Surrogate-model predictions

The +2 state of Ca atom at an interstitial site in SiC (4H) was studied in surrogate r2SCAN, where its hopping barrier for long-range diffusion equals 2.39 eV.